A fitted model's guesses for real and hypothetical materials:

Formula & Symmetry & System & Method & Result \\
\hline
YLaIn & No. 189 & In interstitial migration, path: the easiest & ML-r2SCAN on a learned potential's paths & migration barrier 0.57 eV \\
Mn$_{5}$Sb$_{3}$ & No. 15 & (101) facet & ML-DFT (r2SCAN) & work function 4.27 eV \\